ML estimates for possibly hypothetical materials (not simulated directly)

Ti2Mn3Si (P63/mmc); ML-r²SCAN; log moment slope with log volume 3.07